The following values are all machine-learning estimates of the named functional's results, rather than calculations or measurements. Some random noise has been added.

In this work, the work of separation for Pd(111) on CaO(110) (rock salt structure) with 1.2e15 S atoms per square centimetre between them (remark: not checked against measurements) at the ML-estimated r2SCAN level is 0.61 J/m2.
For Nb(110) on rock salt-type TiN(110) with B at 0.55 monolayer coverage where the two meet (remark: not checked against measurements), the work of separation expected from ML-estimated r2SCAN is about 4.1 J/m2.
The relaxed film-substrate work of separation obtained with ML-estimated r2SCAN+rVV10 for an overlayer of Bi(0001) on GaN(10-10) (wurtzite structure) with an amount of B equivalent to 2.43 ML at the buried interface (remark: this method failed its lab check) is 0.7 J/m2.
The ML-estimated r2SCAN result for the relaxed separation energy per unit area of TiN(001) on FeB-type HfSi(111) with 7.3 atoms of Cr per square nanometre trapped beneath the film (remark: not checked against measurements) is about 2.19 J/m².
Our ML-estimated r2SCAN estimate of the impurity-modified work of separation for Bi(0001)/C49-type HfSi2(111) with 12.3 atoms/nm² of B between film and substrate (remark: not checked against measurements) is 0.4 J/m2.
We report the ML-estimated r2SCAN+rVV10 impurity-modified work of separation for the interface between Ir(111) and CaSnO3(001) (orthorhombic perovskite structure) containing 2/3 ML of H (remark: this method failed a lab check: a work of adhesion's change between two substrates) as about 1.00 J/m2.
The ML-estimated r2SCAN data give the film-substrate work of separation (including relaxation, with the impurity remaining on the surface where it is more stable) for the Ca(111)/B-ended CuAl2-type W2B(001) stack with 8.9 atoms of S per square nanometre between the layers (remark: not checked against measurements) as about 0.7 J/m².
The short answer is that the ML-estimated r2SCAN+rVV10 relaxed work of separation (impurity left on the energetically preferred surface) for Zn(0001) in contact with Ta2C(01-12) (anti-CdI2 structure) across an interface containing 0.60 ML of O (remark: this method has passed no lab check, and failed one on pairs that react) is about 0.57 J/m².
The entry for the Au(111)/Ta2Si(112) (CuAl2 structure) junction incorporating 8.0 H atoms per square nanometre (remark: not checked against measurements) records the ML-estimated r2SCAN film-substrate work of separation (including relaxation, with the impurity remaining on the surface where it is more stable) as about 1.7 J/m².
